PdBi<sub>2</sub> on top of InAlAs<sub>2</sub>(110) by ML-r²SCAN with HSE06 band edges (remark: this method failed a lab check) => n-type SBH 0.66 eV
Pd<sub>5</sub>B<sub>2</sub> on top of Ge(001) by ML-r²SCAN with HSE06 band edges (remark: this method failed a lab check) => n-type SBH 0.62 eV